| crystal | space group | case | method | result |
|---|---|---|---|---|
| Na₂PdP₄O₁₂ | P-1 | - | ML-r2SCAN shifted to the HSE06 gap | ideal solar cell efficiency for a 0.5 μm thick absorber with direct absorption only 0.1 % |
| MgCaO₂ | Pmc2₁ | - | ML-r²SCAN | maximum shear piezoelectric coefficient d 34 pC/N |
| BaZn(TeO3)2 | C2/c | - | ML-r²SCAN | estimated dE_g^dir/d ln V 2.69 eV |
| orthorhombic zirconium(IV) molybdate | - | N dopant on an O site | ML-r2SCAN+rVV10, against HSE06's band edges | depth of the deepest CTL from the closest band edge 2.18 eV |